Estimated by a model fitted to DFT

We ran ML-predicted r²SCAN+rVV10 on P21/m HfSe3(001) on Fddd Sc2S3(001) and found that its work of separation (WoS) is 0.48 J m-2.
When a PdTe(10$\bar{1}$0)/MoSe$_{2}$(0001) stack is calculated with ML-predicted r²SCAN+rVV10 (remark: this method failed a lab check: work of separation), the work of separation (WoS) is 0.31 J m-2.
We ran ML-predicted r²SCAN+rVV10 on a V$_{6}$Si$_{5}$(011)/W$_{2}$C(101) stack and found that its work of separation (WoS) is 4.83 J m-2.
When a ScAlO$_{3}$(100)/SiO$_{2}$(001) [P4$_{1}$2$_{1}$2] stack is calculated with ML-predicted r²SCAN+rVV10, the work of separation (WoS) is 2.63 J m-2.
We ran ML-predicted r²SCAN+rVV10 on a PrHg(100)/Pb$_{2}$ZrTiO$_{6}$(110) [perovskite (100)] stack (remark: this method failed a lab check: work of separation) and found that its work of separation (WoS) is 1.98 J m-2.
When an Er(0001)/Al(110) stack is calculated with ML-predicted r²SCAN+rVV10, the work of separation (WoS) is 2.67 J m-2.
We ran ML-predicted r²SCAN+rVV10 on a BiOI(001)/Pb$_{2}$OClF(010) stack and found that its work of separation (WoS) is 0.23 J m-2.
When a ZrPtGe(001)/WB$_{2}$(0001) stack is calculated with ML-predicted r²SCAN+rVV10, the work of separation (WoS) is 4.6 J m-2.
We ran ML-predicted r²SCAN+rVV10 on a Pt$_{2}$Si$_{3}$(0001)/Rb$_{2}$SnCl$_{6}$(111) stack (remark: this method failed a lab check: work of separation) and found that its work of separation (WoS) is 0.45 J m-2.
We ran ML-predicted r²SCAN+rVV10 on a Nb$_{2}$GaC(0001)/TiSb$_{2}$(101) stack and found that its work of separation (WoS) is 3.52 J m-2.
When a NiTe$_{2}$(0001)/ThNiSn(100) stack is calculated with ML-predicted r²SCAN+rVV10 (remark: this method failed a lab check: work of separation), the work of separation (WoS) is 1.44 J m-2.
We ran ML-predicted r²SCAN+rVV10 on a Pd(111)/Si(100) stack (remark: this method failed a lab check: work of separation) and found that its work of separation (WoS) is 3.84 J m-2.